Estimated by a model fitted to DFT

- P63/mmc Ru(0001) on R-3m Bi2Te3(0001): ML-predicted r²SCAN+rVV10 (remark: this method failed a lab check: work of separation) work of separation 1.59 J/m^2
- cubic MgPd(100) deposited on SiC(100) (F-43m): ML-predicted r²SCAN+rVV10 (remark: this method failed a lab check: work of separation) work of separation 4.45 J/m^2
- tetragonal TaO2(101) deposited on delafossite PtCoO2(0001): ML-predicted r²SCAN+rVV10 work of separation 4.96 J/m^2
- Fm-3m Ir(111) on Pm-3m LiTl(111): ML-predicted r²SCAN+rVV10 work of separation 2.73 J/m^2
- Pm-3m ScPt(110) on Im-3m W(100): ML-predicted r²SCAN+rVV10 work of separation 3.93 J/m^2
- β-WP2(010) deposited on CsCl-type YbPd(111): ML-predicted r²SCAN+rVV10 work of separation 2.55 J/m^2
- orthorhombic Zr2Se(100) deposited on ZrSi2-type HfGe2(010): ML-predicted r²SCAN+rVV10 work of separation 2.4 J/m^2
- Rh(001)/ReB2(11−20) (rhenium diboride structure) interface: ML-predicted r²SCAN+rVV10 (remark: this method has passed no lab check, and failed one on pairs that react) work of separation 5.51 J/m^2
- L21 Co2FeAl(110) deposited on cubic LaRh2(100): ML-predicted r²SCAN+rVV10 work of separation 3.31 J/m^2
- Al(001)/TiSi(110) (FeB structure) interface: ML-predicted r²SCAN+rVV10 (remark: this method has passed no lab check, and failed one on pairs that react) work of separation 2.21 J/m^2
- hexagonal Ta2GaC(0001) deposited on triclinic CaGe2O5(010): ML-predicted r²SCAN+rVV10 (remark: this method failed a lab check: work of separation) work of separation 1.86 J/m^2
- orthorhombic NbB(111) deposited on α-SnWO4(010): ML-predicted r²SCAN+rVV10 (remark: this method failed a lab check: work of separation) work of separation 1.19 J/m^2
- orthorhombic Cr3C2(001) deposited on rock-salt LiF(100): ML-predicted r²SCAN+rVV10 (remark: this method failed a lab check: work of separation) work of separation 0.87 J/m^2
- cubic ScPtSb(110) deposited on fluorite CaF2(110): ML-predicted r²SCAN+rVV10 work of separation 0.8 J/m^2
- TaN(10-10) (P-6m2) deposited on tetragonal V8N(110): ML-predicted r²SCAN+rVV10 work of separation 3.99 J/m^2
- orthorhombic Ag3PS4(100) deposited on cubic CsPbF3(100): ML-predicted r²SCAN+rVV10 work of separation 0.5 J/m^2
- trigonal Sb2Te(0001) deposited on monoclinic As2S3(010): ML-predicted r²SCAN+rVV10 (remark: this method failed a lab check: work of separation) work of separation 0.26 J/m^2
- cubic ScPd3(110) deposited on cubic CdTe(110): ML-predicted r²SCAN+rVV10 (remark: this method failed a lab check: work of separation) work of separation 1.66 J/m^2
- cubic DyH2(110) deposited on cuprite Cu2O(110): ML-predicted r²SCAN+rVV10 (remark: this method failed a lab check: work of separation) work of separation 2.29 J/m^2
- hexagonal GaN(10-10) deposited on trigonal MgCl2(0001): ML-predicted r²SCAN+rVV10 work of separation 0.28 J/m^2
- tetragonal Ni2B(101) deposited on hexagonal Hf5Ge3(0001): ML-predicted r²SCAN+rVV10 work of separation 4.14 J/m^2
- cubic LaN(100) deposited on tetragonal BaTe3(001): ML-predicted r²SCAN+rVV10 work of separation 0.77 J/m^2
- Fm-3m Rh(110) on Im-3m Ra(110): ML-predicted r²SCAN+rVV10 work of separation 2.7 J/m^2
- bcc W(100) deposited on stannite Cu2CdSnTe4(001): ML-predicted r²SCAN+rVV10 (remark: this method failed a lab check: work of separation) work of separation 2.73 J/m^2
- rhombohedral Pt3Te4(0001) deposited on hexagonal Nb2GaC(0001): ML-predicted r²SCAN+rVV10 work of separation 2.46 J/m^2
- rhombohedral Sb(01-15) deposited on fcc Au(111): ML-predicted r²SCAN+rVV10 work of separation 1.14 J/m^2
- hexagonal Nb3Se4(10-10) deposited on rhombohedral AlF3(10-14): ML-predicted r²SCAN+rVV10 (remark: this method failed a lab check: work of separation) work of separation 0.75 J/m^2
- trigonal Ti6O(10-10) deposited on hexagonal Zn(0001): ML-predicted r²SCAN+rVV10 work of separation 3.16 J/m^2
- I4/mcm Zr2Ni(110) on P63/mmc Ti2GaC(0001): ML-predicted r²SCAN+rVV10 work of separation 3.88 J/m^2
- orthorhombic Ag3Sn(100) deposited on hexagonal YB2(11-20): ML-predicted r²SCAN+rVV10 work of separation 1.96 J/m^2
- L10 NbIr(101) deposited on tetragonal Sn(100): ML-predicted r²SCAN+rVV10 work of separation 2.79 J/m^2
- Ce(001)/VB(111) (CrB structure) interface: ML-predicted r²SCAN+rVV10 (remark: this method has passed no lab check, and failed one on pairs that react) work of separation 3.33 J/m^2